# Estimates from a network trained on simulations for possibly hypothetical materials (not first-principles results)

When Sc12CuNi9Pd2 [R-3, no. 148] is calculated with ML-r2SCAN, the mean interband ε″ (800–2500 nm) is 13. When Gd3In3Sn2Ge [Cmmm] is calculated with ML-r2SCAN, the Im ε_inter at ħω = 3 eV is 17.